BaCd2H6 (barium cadmium hydride) [Pnc2] | ML-r2SCAN+U | magnetic moment: 0.000 μB per atom
MoNi2Be2Y2P2 [I4mm] | ML-DFT (r2SCAN) | reflectance (450 nm): 44.4 %
VIrSbTe2 [Pca21] | ML-r2SCAN+rVV10 | magnetic moment: 0.001 μB per atom
Pr2Te4O11 [C2/c] | ML-DFT (r2SCAN) | volume: 15.8 Å³ per atom